Y2Ga3Sb5 is characterized by an ML-estimated elastic constant C44 of 29 GPa.
Input parameters for EuSi3 (space group Pm-3m): ML-estimated elastic constant C44 = 80 GPa